Output of a DFT surrogate for known or invented materials (not simulated directly)

When ZrAgCsTe3 (C2/m) is calculated with ML-r²SCAN+rVV10, the shear modulus is 13.9 GPa.
We ran ML-r²SCAN+rVV10 with HSE06 band edges on the Cd(0001)/SrO(110) (rock salt structure) interface and found that its Schottky barrier Φ_n is 1.53 eV.
We ran ML-r2SCAN on CuPt2Ca8 (010) (Cm) and found that its WF is 2.76 eV.
We ran ML-r2SCAN on a neutral Zn vacancy in Co6ZnGa (P-6m2) (Zn-rich) and found that its formation enthalpy is 1.48 eV.
We ran ML-r2SCAN on a neutral Ta vacancy defect in Ta4SrO6 (P4/mmm) (Ta-rich chemical potentials) and found that its formation enthalpy is 1.50 eV.
We ran ML-HSE06 on Se incorporated on the P sublattice in BP (boron phosphide) (F-43m) (remark: further charges may be stable) and found that its (0/+) defect level above the top of the valence band is 1.91 eV.
We ran ML-r²SCAN+rVV10 with HSE06 band edges on the PbI2 monolayer/Mo(100) interface (remark: this method failed a lab check) and found that its Schottky barrier Φ_n is 1.17 eV.
When a TiB2(0001) (P6/mmm)/Si(111) (Fd-3m) junction is calculated with ML-r²SCAN+rVV10 (remark: this method failed a lab check), the work of separation is 4.37 J/m^2.
We ran ML-r²SCAN+rVV10 with HSE06 band edges on Fm-3m Co2FeGa(111) on F-43m ZnS(111)A, fit 2 (remark: this method failed a lab check) and found that its Schottky barrier Φ_n is 1.46 eV.
We ran ML-r²SCAN+rVV10 on a NaCl(110) (Fm-3m)/AlSb(110) (F-43m) junction (remark: this method failed a lab check) and found that its work of separation is 0.58 J/m^2.
When ZnO(11-20) (P63mc) with a LiH(100) (Fm-3m) overlayer is calculated with ML-r²SCAN+rVV10 with HSE06 band edges, the valence-band edge of LiH above that of ZnO is 0.55 eV.
When the In0.375Al0.625Sb/Hg0.6875Zn0.3125S0.0625Se0.5625Te0.375 interface on In0.75Al0.25As(001) is calculated with ML-HSE06 with spin–orbit coupling (remark: this method failed a lab check), the valence-band edge of In0.375Al0.625Sb above that of Hg0.6875Zn0.3125S0.0625Se0.5625Te0.375 is 0.54 eV.
When Cu2ZnSnS4 (CZTS) (Ibam) is calculated with ML-r²SCAN+rVV10, the mean linear CTE at 300 K is 9.4 ×10⁻⁶ K⁻¹.
When SnCa2GeAs2 (P21/c) is calculated with ML-r²SCAN+rVV10, the estimated energy gap is 0.05 eV.
We ran ML-r²SCAN with HSE06's shift on amorphous Y2O3-doped SiO2 (1.5 mol% Y2O3) (remark: a learned potential made the glass; this method failed a lab check) and found that its estimated Tauc optical gap is 7.39 eV.
When MnY4Te7 (Cm) is calculated with ML-HSE06, the estimated energy gap is 0.72 eV.